Surrogate-model predictions

Within ML-predicted r2SCAN+rVV10, MgB$_{2}$ (10$\bar{1}$0) (P6/mmm) with a ZrN (100) (Fm$\bar{3}$m) overlayer is found to have a work of separation of 3 J/m².